- Sr2LiHf2Zn (space group Fm-3m): ML-PBEsol energy of formation 0.1 eV per atom
- Pd2CdP (space group Amm2, No. 38): ML-r²SCAN energy of formation -0.4 eV per atom
- CuZr2O5 (space group P-1, No. 2): ML-r2SCAN+rVV10 energy of formation -2.9 eV per atom
- Sc3Mg12Ag (space group P4/mmm, No. 123): ML-r²SCAN energy of formation 0.0 eV per atom
- La3Co2In7 (space group Cmmm, No. 65): ML-r²SCAN energy of formation -0.4 eV per atom
- Ir4ZnAl3 (space group R-3m, No. 166): ML-r²SCAN energy of formation -0.9 eV per atom
- Ti3AlGa9Ni12 (space group Pm): ML-r²SCAN energy of formation -0.5 eV per atom
- AlNi3Hg3W (space group P4/mmm, No. 123): ML-r²SCAN energy of formation 0.0 eV per atom